Machine-learning estimates, not calculations

We ran ML-predicted r2SCAN+rVV10 on a film of ruthenium (0001) on cadmium cyanamide (11-20) (remark: this method failed a lab check: work of separation) and found that its work of separation is 1.6 J/m².

We ran ML-predicted r2SCAN+rVV10 on P-3m1 Mg3Sb2(10-11) on Cmcm AgCuS(100) and found that its work of separation is 0.6 J/m².

When a film of ruthenium (10-10) on cubic lanthanum (111) is calculated with ML-predicted r2SCAN+rVV10, the work of separation is 4.1 J/m².

We ran ML-predicted r2SCAN+rVV10 on a beryllium (0001)/Pd-terminated PdCoO2 (0001) stack (remark: this method has passed no lab check, and failed one on pairs that react) and found that its work of separation is 5.5 J/m².

We ran ML-predicted r2SCAN+rVV10 on a film of LaZn5 (0001) on disilicon dinitride oxide (110) (remark: this method failed a lab check: work of separation) and found that its work of separation is 2 J/m².

We ran ML-predicted r2SCAN+rVV10 on P-3m1 Ag2F(01-11) on Pmc21 InGaN2(010) [wurtzite (10-10)] (remark: this method failed a lab check: work of separation) and found that its work of separation is 1.5 J/m².

When a scandium (0001)/potassium chloride (110) stack is calculated with ML-predicted r2SCAN+rVV10 (remark: this method failed a lab check: a work of adhesion's change between two substrates), the work of separation is 0.7 J/m².

We ran ML-predicted r2SCAN+rVV10 on a film of thulium (10-10) on NdHg (111) and found that its work of separation is 2.2 J/m².

We ran ML-predicted r2SCAN+rVV10 on a film of cobalt monogermanide (110) on aluminum (111) and found that its work of separation is 3.2 J/m².

When a film of Y3Ge5 (001) on titanium aluminide (110) is calculated with ML-predicted r2SCAN+rVV10, the work of separation is 3.2 J/m².

We ran ML-predicted r2SCAN+rVV10 on a film of MgAg (110) on Ca3PN (110) (remark: this method failed a lab check: work of separation) and found that its work of separation is 1 J/m².

We ran ML-predicted r2SCAN+rVV10 on a film of tin (101) on neodymium oxybromide (001) (remark: this method failed a lab check: work of separation) and found that its work of separation is 0.2 J/m².

When a film of α-W (110) on Nb3Te4 (10-10) is calculated with ML-predicted r2SCAN+rVV10, the work of separation is 2.2 J/m².

We ran ML-predicted r2SCAN+rVV10 on R-3m Ba3P2O8(0001) on R-3c RhF3(01-12) and found that its work of separation is 0.6 J/m².

When Im-3m V(110) on Pna21 MgGeN2(100) is calculated with ML-predicted r2SCAN+rVV10 (remark: this method failed a lab check: work of separation), the work of separation is 3.2 J/m².

When a film of Pd2Ge (10-10) on CoPt (001) is calculated with ML-predicted r2SCAN+rVV10, the work of separation is 3.8 J/m².

We ran ML-predicted r2SCAN+rVV10 on a film of hexagonal cobalt (10-10) on cubic lanthanum (100) and found that its work of separation is 3.6 J/m².

When a film of vanadium phosphide (10-10) on aluminum antimonide (110) is calculated with ML-predicted r2SCAN+rVV10 (remark: this method failed a lab check: work of separation), the work of separation is 1.4 J/m².

We ran ML-predicted r2SCAN+rVV10 on an AgMg (110)/titanium monoboride (101) stack (remark: this method has passed no lab check, and failed one on pairs that react) and found that its work of separation is 2.7 J/m².

When a film of aluminum (110) on titanium aluminum carbide 312 (0001) is calculated with ML-predicted r2SCAN+rVV10, the work of separation is 3.5 J/m².

When Pm-3m TmAu(100) on Cmcm CrB(111) is calculated with ML-predicted r2SCAN+rVV10, the work of separation is 3.4 J/m².

When P4/nmm BiOCl(001) on Fm-3m K2Se(111) is calculated with ML-predicted r2SCAN+rVV10, the work of separation is 0.2 J/m².

We ran ML-predicted r2SCAN+rVV10 on I41/amd Mg2NF(101) on Fm-3m PbS(111) and found that its work of separation is 0.5 J/m².

When a film of AgYTe2 (101) on lanthanum oxyfluoride (101) is calculated with ML-predicted r2SCAN+rVV10, the work of separation is 0.8 J/m².

We ran ML-predicted r2SCAN+rVV10 on a film of V3Sn (100) on YAg (100) and found that its work of separation is 3.1 J/m².

When Fm-3m Ag(111) on Pm-3m TbHg(100) is calculated with ML-predicted r2SCAN+rVV10, the work of separation is 2.3 J/m².

When Ag(001) on Nb-ended Nb2AlC(0001) (211 MAX structure) is calculated with ML-predicted r2SCAN+rVV10 (remark: this method has passed no lab check, and failed one on pairs that react), the work of separation is 3.3 J/m².

When a film of ditellurium pentoxide (001) on magnesium silicide (111) is calculated with ML-predicted r2SCAN+rVV10, the work of separation is 1.2 J/m².

When a film of lanthanum bismuthide (100) on SrMg2Bi2 (10-11) is calculated with ML-predicted r2SCAN+rVV10 (remark: this method failed a lab check: work of separation), the work of separation is 0.9 J/m².

When a film of CaAg (001) on neodymium gallate (001) is calculated with ML-predicted r2SCAN+rVV10 (remark: this method failed a lab check: work of separation), the work of separation is 1.6 J/m².

When R-3m RbDyS2(0001) on P3121 AlPO4(0001) is calculated with ML-predicted r2SCAN+rVV10, the work of separation is 0.6 J/m².

We ran ML-predicted r2SCAN+rVV10 on a film of praseodymium hexaboride (111) on barium hexafluorotitanate (01-12) (remark: this method failed a lab check: work of separation) and found that its work of separation is 0.7 J/m².